Neither calculated nor measured, every value below is a machine-learned model's estimate of what the named method would find. Some random noise has been added.

For an overlayer of Au(001) on B-ended NbB2(0001) with O at a coverage of 1.17 ML at the buried interface (remark: not checked against measurements), the relaxed separation work expected from ML-estimated r²SCAN is 0.1 J/m^2.
The ML-estimated r²SCAN functional places the work of separation (relaxed, with the impurity staying on whichever surface gives the lower energy) for a film of NiAl(110) on TiC(110) with 5.0e14 atoms/cm² of H at the interface (remark: not checked against measurements) at about 2.4 J/m^2.
If you need the relaxed separation work for an overlayer of AgMg(110) on GaN(10-10) with an amount of S equivalent to 0.67 ML at the buried interface (remark: this method failed its lab check), ML-estimated r2SCAN+rVV10 gives 0.91 J/m^2.
If you need the work of separation (relaxed separated slabs minus the joined interface, per unit area, with the impurity on its preferred side) for Sn(100) bonded to MoO2(100) with Cl impurities at 8.2e14 cm⁻² in between (remark: this method has passed no lab check, and failed one on pairs that react), ML-estimated r2SCAN+rVV10 gives 1.2 J/m^2.
Applied to Ir(111)/RuO2(110) with Ti at 1/2 monolayer coverage between film and substrate (remark: not checked against measurements), ML-estimated r²SCAN gives the relaxed separation work (lower of the values for leaving the impurity on the film or on the substrate) as about 3.0 J/m^2.
Using ML-estimated r²SCAN, we find that the separation energy per unit area (after relaxation, impurity kept on the side that minimizes the energy) for a film of Sb(0001) on LaOBr(001) with O at 7.3 atoms per nm² at the interface (remark: not checked against measurements) is about 0.21 J/m^2.
The predicted relaxed work of separation (impurity left on the energetically preferred surface) for the Rh(001)/O-ended PdCoO2(0001) interface with a sheet density of 1.1e15 Ti atoms per cm² (remark: not checked against measurements), using ML-estimated r²SCAN, is 5.7 J/m^2.
We consider an overlayer of Ir(111) on CeO2(111) with F at an areal density of 9.0 nm^-2 at the buried interface (remark: this method failed a lab check: a work of adhesion's change between two substrates), for which the ML-estimated r2SCAN+rVV10 work of adhesion (energy per area to part the interface into relaxed surfaces, leaving the impurity where the energy is lower) is 1.76 J/m^2.
Going by ML-estimated r²SCAN, the separation energy per unit area (after relaxation, impurity kept on the side that minimizes the energy) for the Rh(001)/β-silicon nitride-structured Si3N4(0001) junction incorporating C at a coverage of 2/3 ML (remark: not checked against measurements) should be about 2.7 J/m^2.
With the ML-estimated r2SCAN+rVV10 functional, the work of adhesion (energy per area to part the interface into relaxed surfaces, leaving the impurity where the energy is lower) for the Pd(111)/WO3(010) interface with F at 0.82 monolayer coverage (remark: this method failed a lab check: a work of adhesion's change between two substrates) works out to 0.4 J/m^2.
For an overlayer of Ni(001) on corundum-structured Al2O3(11-20) with O at 5.6 atoms per nm² at the buried interface (remark: this method failed a lab check: a work of adhesion's change between two substrates), the work of separation after relaxation at the ML-estimated r2SCAN+rVV10 level of theory is 2.0 J/m^2.
The work of separation after relaxation that ML-estimated r2SCAN+rVV10 assigns to a film of Cu(111) on B2O3(01-11) with N at 1/3 monolayer coverage at the interface (remark: this method failed a lab check: a work of adhesion's change between two substrates) is about 0.2 J/m^2.
Within the ML-estimated r²SCAN approximation, the interfacial work of separation (both surfaces relaxed, impurity retained by the one that binds it more strongly) for TaC(001) coated with Au(001), with 7.6e14 Ti atoms per square centimetre at the boundary (remark: not checked against measurements) takes the value 2.4 J/m^2.
Question: For an interface holding 4.9 atoms/nm² of H between Ag(111) and NiGe(111) (remark: not checked against measurements), what is the work of separation (relaxed separated slabs minus the joined interface, per unit area, with the impurity on its preferred side) in ML-estimated r²SCAN? Answer: about 1.4 J/m^2.
For Na(110) bonded to rock salt-structured TaN(001) with 5.2e14 P atoms per square centimetre in between (remark: this method has passed no lab check, and failed one on pairs that react), the ML-estimated r2SCAN+rVV10 relaxed separation work is 1.2 J/m^2.
With ML-estimated r2SCAN+rVV10, the relaxed work of separation (impurity left on the energetically preferred surface) for the Mg(0001)/LaB6(111) junction incorporating B at 1/3 monolayer coverage (remark: this method has passed no lab check, and failed one on pairs that react) is about 1.77 J/m^2.
For the In(101)/BaF2(111) junction incorporating F at 0.86 monolayer coverage (remark: this method failed a lab check: a work of adhesion's change between two substrates), we find the ML-estimated r2SCAN+rVV10 impurity-modified work of separation to be about 0.83 J/m^2.
What does ML-estimated r²SCAN give for the interfacial work of separation of Na(110) deposited over 7.7 S atoms per square nanometre on B-ended ZrB2(0001) (remark: not checked against measurements)? 0.07 J/m^2.
